Machine-learning estimates, not calculations

[ML-predicted r2SCAN+rVV10] InP (111)B (F-43m)/BaMg2Bi2 (0001) (P-3m1) interface: work of separation per unit area = 1.3 J m⁻²
[ML-predicted r2SCAN+rVV10] Zn (0001) in contact with rutile-type SiO2 (110) (remark: this method failed a lab check: a work of adhesion's change between two substrates): interface separation energy = 0.5 J m⁻²
[ML-predicted r2SCAN+rVV10] SrSn (001) (Cmcm)/Tm (10-11) (P63/mmc) interface: work of separation per unit area = 1.6 J m⁻²
[ML-predicted r2SCAN+rVV10] TiRe (110) (Pm-3m)/V3S (100) (I-42m) interface: work of separation per unit area = 4.7 J m⁻²
[ML-predicted r2SCAN+rVV10] Ag (100) (Fm-3m)/NdTe (100) (Fm-3m) interface: work of separation per unit area = 1.2 J m⁻²
[ML-predicted r2SCAN+rVV10] AgMg(110) on ZnWO4(010) (wolframite structure) (remark: this method failed a lab check: a work of adhesion's change between two substrates): interface separation energy = 1 J m⁻²
[ML-predicted r2SCAN+rVV10] IrGe4 (10-10) (P3121)/TaS2 (0001) (P63/mmc) interface: work of separation per unit area = 1.1 J m⁻²
[ML-predicted r2SCAN+rVV10] Fm-3m Ca(110) on Cc Ga2Se3(010) (remark: this method failed a lab check: work of separation): work of separation per unit area = 2.2 J m⁻²
[ML-predicted r2SCAN+rVV10] GeSb2Te4 (0001) (R-3m)/HfS3 (001) (P21/m) interface: work of separation per unit area = 0.3 J m⁻²
[ML-predicted r2SCAN+rVV10] In(101) on MoB(112) (α-MoB structure) (remark: this method has passed no lab check, and failed one on pairs that react): interface separation energy = 2.1 J m⁻²
[ML-predicted r2SCAN+rVV10] Rb2O (111) (Fm-3m)/Ga4GeO8 (001) (C2/m) interface: work of separation per unit area = 0.7 J m⁻²
[ML-predicted r2SCAN+rVV10] P4/mmm CuAu(001) on Pnma NiGe(101): work of separation per unit area = 3.1 J m⁻²
[ML-predicted r2SCAN+rVV10] P42/mnm TiO2(100) on R-3m RbTmS2(10-14): work of separation per unit area = 0.7 J m⁻²
[ML-predicted r2SCAN+rVV10] CuRhO2 (01-12) (R-3m)/ZnCl2 (010) (Pna21) interface: work of separation per unit area = 1 J m⁻²
[ML-predicted r2SCAN+rVV10] Ga (010) in contact with IrO2 (110) (remark: this method has passed no lab check, and failed one on pairs that react): interface separation energy = 2.6 J m⁻²
[ML-predicted r2SCAN+rVV10] V (110) (Im-3m)/HfN (100) (Fm-3m) interface: work of separation per unit area = 3.4 J m⁻²
[ML-predicted r2SCAN+rVV10] InAs (111)A (F-43m)/TlBiS2 (01-12) (R-3m) interface: work of separation per unit area = 1.1 J m⁻²
[ML-predicted r2SCAN+rVV10] MnS (100) (Fm-3m)/BiOI (001) (P4/nmm) interface: work of separation per unit area = 0.3 J m⁻²
[ML-predicted r2SCAN+rVV10] Ag (111) (Fm-3m)/ZrS3 (001) (P21/m) interface (remark: this method failed a lab check: work of separation): work of separation per unit area = 0.7 J m⁻²
[ML-predicted r2SCAN+rVV10] Pm-3m RbGeI3(100) on Fm-3m MgO(100): work of separation per unit area = 0.2 J m⁻²
[ML-predicted r2SCAN+rVV10] La (110) (Fm-3m)/CdTe (110) (F-43m) interface (remark: this method failed a lab check: work of separation): work of separation per unit area = 2 J m⁻²